Values estimated by a neural network for known or invented materials

ML-r2SCAN predicts that Y2IrAg [#225] has a plasma frequency of 5.25 eV.